Estimates from a network trained on simulations.

crystalline Zr3W on amorphous ZrO2 by ML-r²SCAN (remark: a learned potential made the glass; this method failed a lab check) -> effective work function 3.6 eV
ErBi<sub>2</sub>O<sub>4</sub>Cl in P4/mmm, #123, zirconium replacing erbium by ML-r2SCAN with HSE06 band edges (remark: further charges may be stable; 4f levels left out) -> charge-state transition level (+/0) referenced to the VBM 2.4 eV